Crystal; Space group; Case; Method; Remark; Result
Hg0.25Mg0.75Te/Cd0.125Mg0.875Te heterojunction on CdTe(001); -; -; ML-HSE06 + SOC; this method failed a lab check; electron barrier from Hg0.25Mg0.75Te into Cd0.125Mg0.875Te 0.62 eV
amorphous As34La5S61; -; -; ML-DFT-HSE06; a learned potential made the glass; predicted bandgap without tail states 2.67 eV
cubic Ge (100)/GdFeO3-type SrRuO3 (010); -; -; ML-r2SCAN+rVV10; this method failed a lab check; work of interfacial separation 2.23 J/m2
rhombohedral Li2U2AsPO12; No. 160; substitutional niobium on the uranium site (Nb_U); ML-DFT-HSE06; further charges may be stable; transition level ε(+/0) measured from the VBM 1.29 eV
orthorhombic Y4Ho2In6Ga3C3; No. 25; -; ML-DFT-r2SCAN; -; shear modulus 47.7 GPa
monoclinic Zn6NiSb4Pt5Au2; No. 11; -; ML-DFT-r2SCAN; -; E_form -0.38 eV/atom
tetragonal Mg3(SO4)2(OH)2; No. 96; -; ML-DFT-HSE06; -; predicted energy band gap 7.79 eV
monoclinic Ta2O5; No. 12; -; ML-DFT-HSE06; -; E_form -2.93 eV/atom
monoclinic AgVP2S6(010); No. 13; from the bulk band edges; ML-r2SCAN+rVV10; -; E_vac − E_VBM 5.80 eV
monoclinic MnReO5(011); No. 14; -; ML-DFT-r2SCAN; -; E_vac − E_VBM 7.24 eV
amorphous 51Ta2O5–43Al2O3–6Y2O3 (mol%); -; -; ML-r2SCAN with HSE06's shift; "a learned potential made the glass; this method failed a lab check"; predicted Tauc-plot optical bandgap 4.91 eV
monolayer HfS2 on Zn(0001); -; -; ML-r2SCAN+rVV10 with HSE06 band edges; this method failed a lab check; Schottky barrier Φn 0.27 eV
P42/mnm TiO2(100) on P21/c LaTaO4(100); -; -; ML-r2SCAN+rVV10 with HSE06 band edges; -; hole barrier from TiO2 into LaTaO4 0.15 eV
rhombohedral Cs3Pu3SbS8; No. 166; -; ML-r2SCAN+rVV10; -; bulk modulus B 37.4 GPa
BaAs2P; P1; (01-1) surface; an ML model of the study of adsorption in HSE06+D4 (starting from r2SCAN's structures); -; hydrogen adsorption energy E_ads at the HSE06-D4 level -0.06 eV
orthorhombic CaPu2O4(100); No. 57; -; ML-DFT-r2SCAN; -; E_vac − E_VBM 2.18 eV